Formula, Method, Remark, Electron barrier [eV]
P-6m2 MoP(10-10) on Pnma SrZrO3(001), ML-r²SCAN+rVV10 with HSE06 band edges, this method failed a lab check, 1.39
P6₃/mmc Ru (0001)/C222₁ Y₃TaO₇ (110) interface, ML-r²SCAN+rVV10 with HSE06 band edges, this method failed a lab check, 1.62
Pnma Fe3C(010) on Fm-3m PbSe(100), ML-r²SCAN+rVV10 with HSE06 band edges, this method failed a lab check, -0.18
"Fm3̄m Ag (110)/I4/mmm Ba₂SnO₄ (001) interface, coincidence cell 2", ML-r²SCAN+rVV10 with HSE06 band edges, this method failed a lab check, 1.73
Fd-3m ZrW2(110) on Pnnm InS(101), ML-r²SCAN+rVV10 with HSE06 band edges, this method failed a lab check, 0.57
Immm V₃B₄ (001)/P3₁21 Te (101̄0) interface, ML-r²SCAN+rVV10 with HSE06 band edges, this method failed a lab check, 0.21
Fd3̄m SrPd₂ (100)/Pnma GeSe (100) interface, ML-r²SCAN+rVV10 with HSE06 band edges, this method failed a lab check, 0.50
"Fm3̄m Ag (100)/Immm Na₂PtO₂ (010) interface, coincidence cell 3", ML-r²SCAN+rVV10 with HSE06 band edges, this method failed a lab check, 1.80